Estimated by a model fitted to DFT

compound	theory	interfacial work of separation [J/m²]
Ti5Se4(110) deposited on Cr3C(010)	ML-estimated r2SCAN+rVV10	2.88